Estimates only: a machine-learned model predicted what each named method would give, and no value below is a calculation or measurement. Some random noise has been added.

The ML-HSE pair stabilization energy (energy saved by combining two neutral defects into a neutral complex) for a single Na adatom next to one Sn atom in place of a host W atom in single-layer WS$_2$ is 2.0 eV.
Applied to the Ni(111)/rutile-structured RuO$_2$(110) interface with a sheet density of 2.6e14 B atoms per cm² (remark: this method has passed no lab check, and failed one on pairs that react), ML-r2SCAN+rVV10 gives the relaxed adhesion energy (work per area to split the interface, minimized over which surface keeps the impurity) as 2.5 J/m^2.
As for the EuSi$_2$/Si(110) interface with Se occupying one Si site (remark: an idealized interface), the bulk-to-interface transfer energy (dopant energy at the best interface site minus that in the semiconductor) with ML-r²SCAN comes out at -3.9 eV.
This section concerns one Mn atom in an interstitial position at the interface that Si(111) forms with Ir (fcc) (remark: an idealized interface), whose energy of segregation (dopant at the optimal interface site minus dopant in the semiconductor) in ML-r²SCAN is -2.1 eV.
Property: interfacial work of separation; system: Al(001) in contact with rock salt-structured NaF(110) across an interface containing 0.18 ML of P (remark: this method failed a lab check: a work of adhesion's change between two substrates); ML-r2SCAN+rVV10 value: 0.58 J/m^2.
The value we adopt for the ML-HSE vacancy-dopant cluster binding energy (amount by which the neutral cluster lies below all its isolated neutral parts) of the PZn3V cluster in diamond-cubic germanium is 4.23 eV.
Here the binding energy E_b for neutral pair from neutral constituents (energy cost of separating the pair) for the bromine-platinum pair (Br_{Si}–Pt_{Si}) in silicon (Si) is given by ML-HSE as 2.06 eV.
For the binding energy of the complex (neutral defects, isolated defects minus complex) for the palladium-tungsten pair (Pd_i–W_i) in anatase TiO2 (I41/amd, No. 141), the ML-HSE value is about 0.8 eV.
Q: What is the ML-r²SCAN separation energy per unit area (after relaxation, impurity kept on the side that minimizes the energy) for the interface between Ta(110) and rock salt-structured BaO(110) containing 0.23 ML of Cl (remark: not checked against measurements)? A: about 1.3 J/m^2.
The interface segregation energy (lowest-energy interface site minus semiconductor bulk site) for the Pt interstitial at the interface that Ge(111) forms with Sc (remark: an idealized interface), according to ML-r²SCAN, is -3.11 eV.
Within ML-HSE, the binding energy (positive if they attract) (between neutral defects) for the Al–Ga complex (Al$_{\mathrm{i}}$–Ga$_{\mathrm{Si}}$) in zinc-blende SiGe (an ordered alloy) comes to about 1.4 eV.
The predicted relaxed work of separation for the Ir(111)/In$_2$O$_3$(0001) (corundum type) interface with C at 2/3 monolayer coverage (remark: not checked against measurements), using ML-r²SCAN, is 1.6 J/m^2.
